Properties predicted by machine learning.

rhombohedral As6Bi2S8SeTe3 (space group R-3), (4-3-11) surface plane | ML-DFT-r2SCAN | ionization potential: 5.4 eV
rhombohedral thallic sulfide (space group R-3m), (0001) surface plane | ML-r2SCAN+rVV10 | ionization potential: 6.6 eV
monoclinic magnesium tungsten oxide (space group P2/c), (010) surface plane | ML-r2SCAN+rVV10 | ionization potential: 7.3 eV
orthorhombic Ag2MgSe2 (space group Cmc21), (021) surface plane | ML-r2SCAN+rVV10 | ionization potential: 5.6 eV
orthorhombic AcInN2 (space group Pnma), (100) surface plane | ML-DFT-r2SCAN | ionization potential: 3.8 eV
orthorhombic Cu2GaSbTe2 (space group Cmc21), (100) surface plane | ML-r2SCAN+rVV10 | ionization potential: 4.6 eV
rhombohedral cuprous aluminate (space group R-3m), (01-12) surface plane | ML-DFT-r2SCAN | ionization potential: 4.8 eV
HfCu4Ge7O22 (space group Pmn21), (010) surface | ML-r2SCAN+U | ionization potential: 7.8 eV
monoclinic Cu2C6N5H4Br (space group Cc), (021) surface plane | ML-r2SCAN+rVV10 | ionization potential: 4.9 eV
triclinic Bi4F10S2 (space group P-1), (010) surface plane | ML-r2SCAN+rVV10 | ionization potential: 6.1 eV
Sr12Te9SeS2 (space group P-1), (1-10) surface | ML-r2SCAN+rVV10 | ionization potential: 4.6 eV
tetragonal Br3Na7O2 (space group I4/mmm), (001) surface plane | ML-DFT-r2SCAN | ionization potential: 4.3 eV
Na8MnS6 (space group P-1), (001) surface | ML-r2SCAN+rVV10 | ionization potential: 3.9 eV
monoclinic N3PSi (space group Cc), (010) surface plane | ML-DFT-r2SCAN | ionization potential: 6.7 eV
tetragonal AgGa2PSe2 (space group I-4m2), (001) surface plane | ML-r2SCAN+rVV10 | ionization potential: 5.0 eV
Lu6Mg2Zr2ScN11 (space group Cm), (31-1) surface | ML-r2SCAN+rVV10 | ionization potential: 3.6 eV
tetragonal ordered BeTe0.25S0.75 (space group I-42m), (001) surface plane | ML-r2SCAN+rVV10 | ionization potential: 6.1 eV
monoclinic Gd2MoO5 (space group P2/m), (100) surface plane | ML-DFT-r2SCAN | ionization potential: 3.6 eV
BiP2O6F (space group P21/c), (10-4) surface | ML-r2SCAN+rVV10 | ionization potential: 7.9 eV
Zn3CdSiS6 (space group C2), (10-1) surface | ML-DFT-r2SCAN | ionization potential: 6.4 eV
monoclinic Ag3Br6In (space group P21), (001) surface plane | ML-r2SCAN+rVV10 | ionization potential: 6.6 eV
Ba2La2ZrZnO8 (space group Pmm2), (012) surface | ML-r2SCAN+rVV10 | ionization potential: 4.6 eV
rhombohedral BiLaO3 (space group R-3c), (10-11) surface plane | ML-r2SCAN+rVV10 | ionization potential: 4.3 eV
cubic Ba2MgO6Te (space group Fm-3m), (111) surface plane | ML-DFT-PBEsol | ionization potential: 4.1 eV